Predictions of a model fitted to DFT for materials that may not exist.

Crystal & Space group & Method & Maximum theoretical PV efficiency for a 0.5-micrometer-thick absorber (direct absorption only) [%] \\
\hline
LiMgVO4 & Imma & ML-r2SCAN shifted to the HSE06 gap & 0.0 \\
orthorhombic Ba4SbAsO & No. 63 & ML-r2SCAN+rVV10 shifted to the HSE06 gap & 30.5 \\
triclinic Bi10Fe7O18I8 & No. 2 & ML-r2SCAN+U+rVV10 shifted to the HSE06 gap & 6.4 \\
monoclinic Hg2MgSrF8 & No. 10 & ML-r2SCAN+U shifted to the HSE06 gap & 0.0 \\
rhombohedral TiTl6O6 & No. 148 & ML-r2SCAN shifted to the HSE06 gap & 12.7 \\
orthorhombic ThRb2F6 & No. 32 & ML-r2SCAN shifted to the HSE06 gap & 0.0 \\
monoclinic Cs3BS3 & No. 11 & ML-r2SCAN shifted to the HSE06 gap & 0.3 \\
rhombohedral TlI3O9 & No. 148 & ML-r2SCAN+rVV10 shifted to the HSE06 gap & 0.3 \\